Surrogate-model predictions

[ML-estimated HSE06] BN (F-43m), nearest-neighbour configuration of Ga on the B sublattice and substitutional W on the B site (remark: shallow levels aren't counted): distance of the -1/-2 level below the conduction band = 0.06 eV
[ML-estimated HSE06] low quartz (SiO2), H_i defect next to an extra Cu atom between lattice sites (remark: shallow levels aren't counted): depth of the +3/+2 level below the CBM = 7.11 eV
[surrogate HSE06] wurtzite GaN, Ge on Ga's site next to Mo on Ga's site (remark: shallow levels aren't counted): charge transition level (+3/+2) below the conduction band minimum = 2.13 eV
[ML-estimated HSE06] zinc-blende GaP, first-neighbour pair formed by Zr substituting for Ga and Si occupying one Ga site (remark: shallow levels aren't counted): +2/+1 level below the conduction band minimum = 0.78 eV
[ML-predicted HSE06] w-AlN, nearest-neighbor pair of a vacancy on the Al site and substitutional Mn on the Al sublattice (remark: shallow levels aren't counted): 0/-1 transition level relative to the CBM (downward) = 3.68 eV
[surrogate HSE06] monoclinic HfO2, P atom occupying a Hf site next to a N_i interstitial (remark: shallow levels aren't counted): charge transition level (+3/+2) below the conduction band minimum = 3.9 eV
[surrogate HSE06] zircon (ZrSiO4), substitutional Ag on the Si site directly beside P substituting for Zr (remark: shallow levels aren't counted): ε(-1/-2) measured down from the conduction band edge = 3.9 eV
[ML-predicted HSE06] 4H-SiC (P63mc), nearest-neighbour pair of K at an interstitial site and a single C interstitial (remark: shallow levels aren't counted): charge transition level (+2/+1) below the conduction band minimum = 2.2 eV
[surrogate HSE06] silicon, nearest-neighbor pair of titanium substituting for silicon and substitutional indium on the silicon sublattice (remark: shallow levels aren't counted): 0/-1 thermodynamic level below the CBM = 0.73 eV
[ML-estimated HSE06] C (Fd-3m), nearest-neighbor pair of a vacant C site and Ge at a C site (remark: shallow levels aren't counted): transition level below conduction band (0/-1) = 3.45 eV
[ML-HSE06] orthorhombic Si2N2O, 1NN complex of a vacancy left by a missing Si atom with Ga substituting for O (remark: shallow levels aren't counted): CBM-referenced depth of ε(+2/+1) = 5.15 eV
[ML-predicted HSE06] rutile SnO2 (P42/mnm), Lu on Sn's site next to interstitial Co (remark: shallow levels aren't counted): CBM-referenced depth of ε(+1/0) = 0.3 eV